Estimates for ideal, clean interfaces

crystal, theory, remark, work of separation [J/m2]
Ti₅Si₄(001)/ScSb(100) interface, ML-predicted r2SCAN+rVV10, -, 1.9
P63/mmc La(0001) on P-3m1 La2O2S(0001), ML-predicted r2SCAN+rVV10, this method failed a lab check: work of separation, 1.3
Cu(100)/PbSe(111) interface, ML-predicted r2SCAN+rVV10, this method failed a lab check: work of separation, 0.8
Fm-3m KI(110) on C2/m BaBiO3(111), ML-predicted r2SCAN+rVV10, -, 0.4